Surrogate-model predictions for real and hypothetical materials (not simulated directly)

ML-r2SCAN+U run on Dy3PdO6 in R3 finished: electron effective mass m* = 9.7 m0
ML-r2SCAN+rVV10 run on rhombohedral LuZnAsO in R-3m finished: electron effective mass m* = 0.54 m0
ML-r2SCAN+rVV10 run on Rb2TcBr4Cl2 in Pmn21 finished: electron effective mass m* = 4.9 m0
ML-r2SCAN+rVV10 run on monoclinic TcO4 in C2/c finished: electron effective mass m* = 5.5 m0
ML-r2SCAN run on monoclinic Mg23GeN16 in C2/m finished: electron effective mass m* = 0.40 m0
ML-r2SCAN+rVV10 run on monoclinic C8H10N2O7Se in C2 finished: electron effective mass m* = 5.4 m0
ML-r2SCAN+rVV10 run on orthorhombic Rb2Sr2Br3Cl3 in Pmc21 finished: electron effective mass m* = 0.41 m0
ML-r2SCAN+rVV10 run on tetragonal FrTlIn2Br8 in I-4 finished: electron effective mass m* = 1.13 m0
ML-r2SCAN+rVV10 run on monoclinic CsKMg4Zn4Sb6 in P21/m finished: electron effective mass m* = 0.29 m0
ML-r2SCAN run on monoclinic Hg2EuSbO6 in P21/c finished: electron effective mass m* = 14.0 m0
ML-r2SCAN run on RhAlF6 in R-3 finished: electron effective mass m* = 4.9 m0
ML-r2SCAN+rVV10 run on orthorhombic Ca2OBr2 in Ibam finished: electron effective mass m* = 0.47 m0
ML-r2SCAN+rVV10 run on NH4(H3PO4)(H2PO4) in P21/c finished: electron effective mass m* = 0.56 m0
ML-r2SCAN+U run on tetragonal PuWO4 in I41/a finished: electron effective mass m* = 5.8 m0
ML-r2SCAN+U run on orthorhombic Na2UCl5 in Pnma finished: electron effective mass m* = 11.2 m0
ML-r2SCAN run on tetragonal Zr2Pd2GaSb in I-42d finished: electron effective mass m* = 0.67 m0